# Machine-learning estimates for real and hypothetical materials

| formula | theory | remark | interfacial work of separation [J/m^2] |
|---|---|---|---|
| two-layer MgB2Te6 | ML-r2SCAN+rVV10 | this method failed a lab check | 0.290 |